Estimated by a model fitted to DFT

1. film of Ta$_{5}$Ge$_{3}$(101) (I4/mcm) on Ge$_{2}$ON$_{2}$(100) (Cmc2$_{1}$): estimated r²SCAN+rVV10 (remark: this method failed a lab check: work of separation) work of separation 3.51 J m-2
2. Fd-3m TiW(110) [bcc (110)] on Pnnm NiSb2(101): estimated r²SCAN+rVV10 work of separation 2.8 J m-2
3. I41md NbAs(103) on I4/mmm Pt2Si(112): estimated r²SCAN+rVV10 work of separation 1.98 J m-2
4. film of LiTaO$_{3}$(11-20) (R3c) on Si(111) (Fd-3m): estimated r²SCAN+rVV10 work of separation 1.76 J m-2
5. film of NaF(100) (Fm-3m) on Cs$_{2}$P$_{3}$(001) (Fmmm): estimated r²SCAN+rVV10 work of separation 0.16 J m-2
6. film of RbHoS$_{2}$(11-20) (R-3m) on Ca$_{2}$Si(001) (Pnma): estimated r²SCAN+rVV10 work of separation 0.9 J m-2
7. film of NbGa$_{3}$(001) (I4/mmm) on La$_{2}$Sn$_{2}$O$_{7}$(100) (Fd-3m): estimated r²SCAN+rVV10 (remark: this method failed a lab check: work of separation) work of separation 1.43 J m-2
8. film of NiMnSb(110) (F-43m) on LaScO$_{3}$(001) (Pnma): estimated r²SCAN+rVV10 (remark: this method failed a lab check: work of separation) work of separation 1.94 J m-2
9. film of TiRu(111) (Pm-3m) on Y$_{4}$C$_{5}$(110) (Pbam): estimated r²SCAN+rVV10 work of separation 3.1 J m-2
10. film of ScRh$_{3}$(110) (Pm-3m) on AlN(11-20) (P6$_{3}$mc): estimated r²SCAN+rVV10 (remark: this method failed a lab check: work of separation) work of separation 2.31 J m-2
11. film of CaMg$_{2}$Sb$_{2}$(10-11) (P-3m1) on SnO(001) (P4/nmm): estimated r²SCAN+rVV10 work of separation 0.32 J m-2
12. film of HfSi(210) (Pnma) on AuZn(100) (Pm-3m): estimated r²SCAN+rVV10 work of separation 2.25 J m-2